Estimated by a model fitted to DFT

Formula; Space group; System; Functional; Remark; Result
cubic Y2O3; Ia-3, No. 206; Ti at the Y position next to Ti at the Y position; surrogate DFT-HSE06; shallow levels aren't counted; transition level above valence band (0/-1) 4.94 eV
orthorhombic HfO2; Pca21, No. 29; P at the Hf position next to Mn at the Hf position; ML-predicted DFT-HSE06; shallow levels aren't counted; transition level above valence band (0/-1) 2.93 eV
monoclinic ZrO2; -; Ti at the Zr position next to antisite O on the Zr sublattice; ML-DFT-HSE06; -; binding energy (positive if they attract) (Fermi level at mid-gap) 0.45 eV
GaP; -; migration of the Ba_Ga–Va_Ga pair, 4- charge state; estimated DFT-HSE06; -; migration barrier 2.54 eV